Estimated by a model fitted to DFT

| compound | system | method | result |
|---|---|---|---|
| monoclinic HfO2 | Cu replacing a Hf atom paired with Ti in place of one Hf atom | ML-predicted HSE06 | binding energy of the complex formed via Cu_Hf(-3) + Ti_Hf(0) → Cu_Hf–Ti_Hf(-3) 0.44 eV |
| cubic Y2O3 | single As atom replacing O paired with Se substituting for O at nearest-neighbour distance | surrogate HSE06 | binding energy (positive if they attract) (As_O(+3) + Se_O(+2) → As_O–Se_O(+5)) 0.98 eV |